{"formula": "P63/mmc Ru(0001) on C2/m Ni3Sn4(100)", "xc": "ML-r2SCAN+rVV10", "shortest interfacial contact distance [angstrom]": 2.42}
{"formula": "cubic AlSb(110)/cubic Na2Te(110) junction", "xc": "ML-r2SCAN+rVV10", "shortest interfacial contact distance [angstrom]": 2.72}
{"formula": "hexagonal NbN(10-10)/tetragonal AcOCl(001) junction", "xc": "ML-r2SCAN+rVV10", "shortest interfacial contact distance [angstrom]": 3.05}
{"formula": "orthorhombic Cu2SnTe3(010)/orthorhombic BaZnOS(010) junction", "xc": "ML-r2SCAN+rVV10", "shortest interfacial contact distance [angstrom]": 2.46}
{"formula": "Pm-3m LaPb3(100) on Fm-3m Cu(110), fit 2", "xc": "ML-r2SCAN+rVV10", "shortest interfacial contact distance [angstrom]": 2.65}
{"formula": "tetragonal Pt2Si(112)/hexagonal WC(10-10) junction", "xc": "ML-r2SCAN+rVV10", "shortest interfacial contact distance [angstrom]": 1.92}
{"formula": "tetragonal W5Si3(110)/cubic AgBr(100) junction", "xc": "ML-r2SCAN+rVV10", "shortest interfacial contact distance [angstrom]": 2.56}
{"formula": "P63/mmc Ru(0001) on Pm-3m SrTiO3(110)", "xc": "ML-r2SCAN+rVV10", "shortest interfacial contact distance [angstrom]": 2.04}